Estimated by a model fitted to DFT

{"formula": "4H-SiC", "case": "Pd_C–Si_C center", "xc": "ML-HSE06", "remark": "shallow levels aren't counted", "(1-/2-) CTL above the VBM [eV]": 2.92}
{"formula": "theta-Al₂O₃", "case": "C_O–Ta_Al center", "xc": "ML-HSE06", "remark": "shallow levels aren't counted", "(4+/2+) CTL above the VBM [eV]": 1.26}
{"formula": "diamond cubic Si", "sg": "Fd3̄m", "case": "Ba_Si–Ta_Si center", "xc": "ML-predicted HSE06", "remark": "shallow levels aren't counted", "(2+/1+) CTL above the VBM [eV]": 0.06}
{"formula": "zinc-blende BN", "case": "fluorine interstitial next to the vanadium interstitial", "xc": "ML-HSE06", "remark": "shallow levels aren't counted", "(2+/1+) CTL above the VBM [eV]": 1.76}